amorphous Si41La40Al19 oxide
functional: an ML model of a learned potential
mass per unit volume: 4.22 g/cm³

LaHf4Nb4Ni3O20 (space group C2/m)
functional: ML-r²SCAN
room-temperature resistivity: 112 uOhm cm

amorphous Ca0.5Si0.5O0.91N0.39 on GaN
functional: ML-r2SCAN with hybrid band edges
remark: a learned potential made the glass; this method failed a lab check
conduction-edge offset (Ca0.5Si0.5O0.91N0.39 minus GaN): 2.17 eV

francium palladium bromide (Fr2PdBr6) (space group Fm-3m)
functional: ML-r2SCAN+rVV10
rigidity modulus: 7.9 GPa